# Properties predicted by machine learning for real and hypothetical materials (not first-principles results)

ML-r²SCAN run on RhNbO4 (space group P2/c), neutral oxygen vacancy (V_O), O-rich conditions finished: ΔEf = 3.72 eV
ML-r²SCAN run on (02-21)-oriented NdY7Th8Zr7Re21Os7 surface (space group R3m) finished: energy of adsorption of NH3 (r²SCAN meta-GGA) = -1.24 eV
ML-r²SCAN+rVV10 with HSE06 band edges run on MgO(11-20) [P6_3mc] contacted by MgAg(111) [Pm-3m] (remark: this method failed a lab check) finished: n-type SBH = 1.86 eV
ML-HSE run on MoS2 (space group P6_3/mmc), nitrogen-for-sulfur substitution (N_S) (remark: further charges may be stable) finished: (0/-) level relative to the valence band maximum = 0.18 eV
ML-r²SCAN+rVV10 run on CuZn(110) on ZrO2(001) (tetragonal zirconia structure) (remark: this method failed a lab check) finished: interfacial work of separation = 0.77 J m-2
ML-HSE06 with spin–orbit coupling run on GaP/GaAs grown on GaAs(001) (remark: this method failed a lab check) finished: conduction band offset Ec(GaAs) − Ec(GaP) = -0.01 eV
ML-r²SCAN+rVV10 with HSE06 band edges run on film of LiF(100) [Fm-3m] on BaZrN2(001) [P4/nmm] finished: valence band offset Ev(LiF) − Ev(BaZrN2) = -5.52 eV
ML-r²SCAN run on ZnGeSiO5 (space group R3m) finished: average linear thermal expansion coefficient at room temperature = 4.2 ppm/K
ML-r²SCAN run on (0 1 0)-oriented Al2BaSe4 surface (space group Pnma) finished: specific surface energy = 0.45 J m-2
ML-r²SCAN+rVV10 run on film of TiAlN2(001) [P4/mmm] [rock salt (100)] on Ge2As2Te5(0001) [P-3m1] (remark: this method failed a lab check) finished: interfacial work of separation = 1.10 J m-2
ML-r²SCAN+rVV10 run on (1 0 -1)-oriented HgAu2GeSe3S surface (space group Cm) finished: specific surface energy = 0.33 J m-2
ML-r²SCAN run on Au in the Cu matrix (T = 500 K) finished: grain boundary segregation free energy = -0.33 eV
ML-r²SCAN+rVV10 with HSE06 band edges run on monolayer PtSe2 on ZrC(100) (remark: this method failed a lab check) finished: n-type SBH = 0.49 eV
ML-RPBE run on (1 1 0)-oriented BiPdSe surface (space group F-43m) finished: adsorption energy of atomic hydrogen at the GGA-RPBE level = 0.14 eV
ML-HSE06 with spin–orbit coupling run on In0.375Al0.625As0.625P0.375/In0.4375Al0.5625As0.25P0.75 grown on GaAs(001) (remark: this method failed a lab check) finished: valence band offset Ev(In0.375Al0.625As0.625P0.375) − Ev(In0.4375Al0.5625As0.25P0.75) = 0.22 eV
ML-r²SCAN with HSE06 band edges run on Sb2SiO5 (space group P2_1/c), oxygen self-interstitial (O_i) (remark: further charges may be stable) finished: (+/0) level relative to the valence band maximum = 0.87 eV